Machine-learning estimates, not calculations

With ML-estimated HSE06, we obtain for As on N's site next to interstitial H in wurtzite AlN (remark: shallow levels aren't counted) a +1/-1 level relative to the VBM of 3.37 eV.

With ML-estimated HSE06, we obtain for interstitial Be with Si occupying one Hf site as its nearest neighbour in HfO2 (Pca21) (remark: shallow levels aren't counted) a ε(+2/0) above the valence band maximum of 4.08 eV.

Calculations on a nearest-neighbor pair of a N_O substitution and Ga at an Al site in α-Al2O3 with ML-predicted HSE06 (remark: shallow levels aren't counted) yield a transition level above valence band (+3/+1) of 1.05 eV.

With ML-estimated HSE06, we obtain for the Mn interstitial and one F atom in place of a host C atom side by side in 4H-SiC (remark: shallow levels aren't counted) a ε(0/-1) − E_V of 3.01 eV.

Calculations on As on N's site next to Y on Si's site in beta-Si3N4 (P63/m) with ML-HSE06 (remark: shallow levels aren't counted) yield a ε(0/-1) − E_V of 2.35 eV.

Calculations on the nearest-neighbour configuration of W substituting for Zr and Cl at a site normally held by O in monoclinic ZrO2 (P21/c) with ML-predicted HSE06 (remark: shallow levels aren't counted) yield a ε(0/-1) − E_V of 4.74 eV.

With ML-HSE06, we obtain for a K_i interstitial beside the O vacancy in α-quartz SiO2 (P3221) (remark: shallow levels aren't counted) a transition level for +3/+1 relative to the VBM of 1.79 eV.